Neither calculated nor measured, every value below is a machine-learned model's estimate of what the named method would find. Some random noise has been added.

If you need the binding energy (cost of moving the two defects far apart, all species neutral) for the Ge_B substitutional defect paired with a single Ta atom replacing B at nearest-neighbour distance in bulk hexagonal BN, surrogate HSE06 gives about 1.3 eV.
Surrogate HSE06 neutral-pair binding energy for an interstitial Au atom in the first coordination shell of S on the N sublattice in GaN (P63mc): 2.0 eV.
Surrogate HSE06 predicts the neutral binding energy (referenced to the two isolated neutral defects, positive if pairing is favoured) for AlAs containing Ca substituting for Al and substitutional Si on the As site as nearest neighbours to be 0.3 eV.
Within surrogate HSE06, the neutral binding energy (referenced to the two isolated neutral defects, positive if pairing is favoured) for tetragonal SrTiO3 with the Ca-on-Sr substitution sitting right next to the Zn-on-Ti substitution comes to 0.4 eV.
Based on surrogate HSE06, the binding energy (separated minus paired, all defects neutral) for an adsorbed Ti atom directly beside one Si atom in place of a host W atom in monolayer WS2 is estimated at about 3.94 eV.
The surrogate HSE06 value of the neutral-pair binding energy (positive when the pair is more stable than its separate neutral parts) for one Mn atom in an interstitial position as a nearest neighbour of substitutional Br on the N site in β-Si3N4 is -0.07 eV.
Checked the surrogate HSE06 defect-defect binding energy for bulk 2H-WSe2 containing interstitial O and Li occupying one W site as nearest neighbours (remark: all defects neutral) and got 0.7 eV.
Applied to the nearest-neighbour configuration of vanadium occupying one Si site and substitutional N on the O site in SiO2 (P3221), surrogate HSE06 gives the pair binding energy (energy of the isolated neutral defects minus that of the neutral pair) as about 5.4 eV.
For substitutional Ru on the Si site and a single H interstitial side by side in 4H-SiC, the pair stabilization energy (energy saved by combining two neutral defects into a neutral complex) at the surrogate HSE06 level of theory is 2.92 eV.
For Cl at an interstitial site with the Mo_i defect as its nearest neighbour in zinc-blende ZnS, we find the surrogate HSE06 pair dissociation energy (energy needed to split the neutral pair into isolated neutral defects) to be 3.2 eV.
Here the pair binding energy (energy of the isolated neutral defects minus that of the neutral pair) for Bi at a site normally held by Ti next to a single vanadium interstitial in tetragonal SrTiO3 is given by surrogate HSE06 as 1.5 eV.
The pair binding strength (energy by which the neutral pair lies below its separate neutral constituents) that surrogate HSE06 assigns to the N_As substitutional defect with Ru occupying one Al site as its nearest neighbour in AlAs is 0.2 eV.
We consider a pair of adjacent defects in Si2N2O comprising the N vacancy and Zn on the Si sublattice (remark: all defects neutral), for which the surrogate HSE06 defect-pair binding energy is about 4.0 eV.
Evaluating the pair binding energy (energy of the isolated neutral defects minus that of the neutral pair) for the first-neighbour pair formed by an extra Pd atom between lattice sites and a single W atom replacing Hf in monoclinic HfO2 with surrogate HSE06 gives 3.71 eV.
